Properties predicted by machine learning.

At the ML-r²SCAN level, LiCuO4 (P4/mmm) shows a cohesive energy (E_coh) of 3.5 eV/atom.